Approximate values from a learned model for possibly hypothetical materials (not first-principles results).

1. Sc2VN3 in #139: ML-r²SCAN, quasi-harmonic to first order αV/3 at room temperature (r2SCAN) 8.0 ppm/°C
2. CaN in #225: ML-r²SCAN, quasi-harmonic to first order αV/3 at room temperature (r2SCAN) 13.3 ppm/°C
3. Er2Mg4Al15Ga3Ni18 in #65: ML-r²SCAN, quasi-harmonic to first order αV/3 at room temperature (r2SCAN) 12.2 ppm/°C
4. TaNb2Te8MoRh in #8: ML-r²SCAN αV/3 at room temperature 10.6 ppm/°C
5. SrCaO2 in #166: ML-r²SCAN, quasi-harmonic to first order αV/3 at room temperature (r2SCAN) 12.6 ppm/°C
6. HgCdS2 in #160: ML-r²SCAN+rVV10 αV/3 at room temperature 3.1 ppm/°C
7. InC2 in P-3: ML-r²SCAN+rVV10, quasi-harmonic to first order αV/3 at room temperature (r2SCAN) 11.2 ppm/°C
8. KSnPS4 in #4: ML-r²SCAN+rVV10 αV/3 at room temperature 25.2 ppm/°C
9. PaCoC2 in #129: ML-r²SCAN, quasi-harmonic to first order αV/3 at room temperature (r2SCAN) 7.4 ppm/°C
10. Ni2Ru in #63: ML-r²SCAN, quasi-harmonic to first order αV/3 at room temperature (r2SCAN) 10.1 ppm/°C
11. HfZrS6 in #6: ML-r²SCAN αV/3 at room temperature 10.4 ppm/°C
12. Pd3SnB in #127: ML-r²SCAN, quasi-harmonic to first order αV/3 at room temperature (r2SCAN) 14.0 ppm/°C
13. Ti8Si in #139: ML-r²SCAN αV/3 at room temperature 8.6 ppm/°C
14. RbSr3TaO6 in #167: ML-r²SCAN, quasi-harmonic to first order αV/3 at room temperature (r2SCAN) 12.9 ppm/°C
15. LiCoC4O4 in #174: ML-r²SCAN, quasi-harmonic to first order αV/3 at room temperature (r2SCAN) 20.4 ppm/°C
16. K3OCl in Pm-3m: ML-r²SCAN, quasi-harmonic to first order αV/3 at room temperature (r2SCAN) 31.6 ppm/°C